| formula | symmetry | case | method | result |
|---|---|---|---|---|
| La$_2$TiCr$_2$Ag$_2$IrS$_{10}$ | Cmc2$_1$, No. 36 | - | ML-DFT-r2SCAN | estimated volume deformation potential of the minimum direct band gap 0.4 eV |
| CuAsS$_2$ | Pnma, No. 62 | temperature: 300 K | ML-r²SCAN+rVV10 | κ$_L$ along c 1.8 W m-1 K-1 |
| calcium scandium bismuth fluoride (Ca$_4$Sc$_3$BiF$_{20}$) | P4/nmm, No. 129 | - | ML-r²SCAN with spin–orbit coupling | conduction-band spin splitting Δ$_c$ 0 meV |
| TeO3 | P21/c | - | ML-DFT-r2SCAN | electron–LO-phonon coupling constant α$_e$ 1.4 |
| KNb(AsO$_4$)$_2$ | P-3m1, No. 164 | - | ML-DFT-r2SCAN | E$_{form}$ (SOC) -1.9 eV/atom |
| ordered Ba$_{0.2}$Ca$_{0.8}$ | I4/mmm, No. 139 | - | ML-DFT-r2SCAN | elastic stiffness C33 17 GPa |
| strontium hafnium lead oxide (Sr$_7$Hf$_4$Pb$_2$O$_{19}$) | P-3m1, No. 164 | - | ML-DFT-r2SCAN | estimated spin-orbit-corrected direct band-gap energy 2.9 eV |
| Zr34Ru2N37 | Amm2 | - | ML-DFT-r2SCAN | largest local moment 0.5 μB |